Estimates, from a fitted model

Columns: ML-estimated melting point [K]; ML-estimated formation enthalpy [eV/atom]
Rb3GeP3Se9: 770 -0.66
PrBe2Ag3Cl10: 660 -1.5
LiBr0.11Cl0.89: 840 -2.1
EuCoSn: 1300 -0.47
Pt7Ni: 1800 -0.01
ZnGeO3: 1600 -1.9
Gd5Hg2BrO9: 1900 -2.9
K0.15Cs0.85Cl: 880 -2.3